Estimated by a model fitted to DFT

{"formula": "P4/mmm CoPt(001) on Im-3m V(100)", "xc": "surrogate r²SCAN+rVV10", "work of separation [J m-2]": 4.8}
{"formula": "Au(111)/B-terminated ZrB₂(0001) interface", "xc": "surrogate r²SCAN+rVV10", "remark": "this method has passed no lab check, and failed one on pairs that react", "work of separation [J m-2]": 2.7}
{"formula": "Pt(001)/OsO₂(101) interface", "xc": "surrogate r²SCAN+rVV10", "remark": "this method has passed no lab check, and failed one on pairs that react", "work of separation [J m-2]": 2.4}
{"formula": "P4mm BaTiO3(110) on P21/m TiS3(001)", "xc": "surrogate r²SCAN+rVV10", "work of separation [J m-2]": 0.3}
{"formula": "Amm2 BaTiO₃(010) on Pbam Bi₂Al₄O₉(010)", "xc": "surrogate r²SCAN+rVV10", "work of separation [J m-2]": 0.7}
{"formula": "R-3m CuInO2(11-20) on F-43m GaAs(100)", "xc": "surrogate r²SCAN+rVV10", "work of separation [J m-2]": 1.2}
{"formula": "P2₁/m ZrTe₃(001) on P4₂/nmc Nb₄O₅(100)", "xc": "surrogate r²SCAN+rVV10", "work of separation [J m-2]": 1.7}
{"formula": "C2/m Ni₃Sn₄(100) on R-3m KHoS₂(0001)", "xc": "surrogate r²SCAN+rVV10", "remark": "this method failed a lab check: work of separation", "work of separation [J m-2]": 0.4}
{"formula": "Cmcm ScSi(111) on P-3m1 TiSe₂(0001)", "xc": "surrogate r²SCAN+rVV10", "work of separation [J m-2]": 0.9}
{"formula": "W(110)/WB(110) interface", "xc": "surrogate r²SCAN+rVV10", "remark": "this method has passed no lab check, and failed one on pairs that react", "work of separation [J m-2]": 5}
{"formula": "Fm-3m Ag(100) on P6/mmm LaZn₅(0001)", "xc": "surrogate r²SCAN+rVV10", "work of separation [J m-2]": 2.3}
{"formula": "I4/mcm Ta5Si3(110) on Fm-3m SrCl2(111)", "xc": "surrogate r²SCAN+rVV10", "remark": "this method failed a lab check: work of separation", "work of separation [J m-2]": 0.7}
{"formula": "F-43m SiC(100) on F-43m ScNiBi(100)", "xc": "surrogate r²SCAN+rVV10", "work of separation [J m-2]": 3.6}
{"formula": "Im-3m K(110) on R-3c Ba3W2O9(01-12)", "xc": "surrogate r²SCAN+rVV10", "remark": "this method failed a lab check: work of separation", "work of separation [J m-2]": 0.6}
{"formula": "Pnnm FeSe2(001) on I41/a CaZnF4(101)", "xc": "surrogate r²SCAN+rVV10", "work of separation [J m-2]": 0.7}
{"formula": "I4/m Nb4N5(100) on P-62m CaAgP(10-10)", "xc": "surrogate r²SCAN+rVV10", "remark": "this method failed a lab check: work of separation", "work of separation [J m-2]": 2.3}
{"formula": "Fm-3m Pt(111) on P6₃/mmc MoS₂(0001)", "xc": "surrogate r²SCAN+rVV10", "remark": "this method failed a lab check: work of separation", "work of separation [J m-2]": 1.2}
{"formula": "I4/mcm Ta₂Ni(211) on R-3m As(0001)", "xc": "surrogate r²SCAN+rVV10", "work of separation [J m-2]": 3.1}
{"formula": "Cmcm InVO4(011) on R-3c Al2O3(01-12)", "xc": "surrogate r²SCAN+rVV10", "work of separation [J m-2]": 1.1}
{"formula": "Pnma SrZrO3(010) on Fm-3m LiF(100)", "xc": "surrogate r²SCAN+rVV10", "work of separation [J m-2]": 1.1}
{"formula": "P6₃mc ZnO(10-10) on Pbca HfO₂(001)", "xc": "surrogate r²SCAN+rVV10", "work of separation [J m-2]": 1.6}
{"formula": "I4/mmm TaNi2(112) on P6/mmm YCo5(11-21)", "xc": "surrogate r²SCAN+rVV10", "work of separation [J m-2]": 5.2}
{"formula": "Im-3m Mo(100) on Pnma LaFeO₃(100)", "xc": "surrogate r²SCAN+rVV10", "remark": "this method failed a lab check: work of separation", "work of separation [J m-2]": 2.6}
{"formula": "Pm-3m TiRu(100) on Fm-3m K₂Te(111)", "xc": "surrogate r²SCAN+rVV10", "remark": "this method failed a lab check: work of separation", "work of separation [J m-2]": 1}
{"formula": "Pnnm RuAs₂(010) on R-3m B₆As(01-12)", "xc": "surrogate r²SCAN+rVV10", "work of separation [J m-2]": 3.5}
{"formula": "R-3m Y₂C(0001) on Cmcm NiB(111)", "xc": "surrogate r²SCAN+rVV10", "work of separation [J m-2]": 3.4}
{"formula": "Cmcm Pd₃Te₂(021) on Fm-3m Pd(111)", "xc": "surrogate r²SCAN+rVV10", "work of separation [J m-2]": 2.4}
{"formula": "R-3m Bi(01-15) on Pnma YCuS₂(001)", "xc": "surrogate r²SCAN+rVV10", "remark": "this method failed a lab check: work of separation", "work of separation [J m-2]": 0.4}
{"formula": "P-6m2 WC(11-20) on P2₁/c MoO₂(10-1)", "xc": "surrogate r²SCAN+rVV10", "work of separation [J m-2]": 4.7}
{"formula": "Fm-3m NdS(100) on Immm Nb3B4(001)", "xc": "surrogate r²SCAN+rVV10", "work of separation [J m-2]": 2.1}
{"formula": "P-42₁c Pd₄S(110) on Aem2 Ta₃S₂(010)", "xc": "surrogate r²SCAN+rVV10", "work of separation [J m-2]": 1.7}
{"formula": "Pd(111) on SnO2-ended BaSnO3(001) (cubic perovskite structure)", "xc": "surrogate r²SCAN+rVV10", "remark": "this method failed a lab check: a work of adhesion's change between two substrates", "work of separation [J m-2]": 1.9}